# Predictions of a model fitted to DFT for known or invented materials (not calculations)

Q: What does ML-r²SCAN with HSE06's shift give for amorphous Al85Mo15 oxide (remark: a learned potential made the glass; this method failed a lab check)?
A: The predicted optical band gap (Tauc) is 4.02 eV.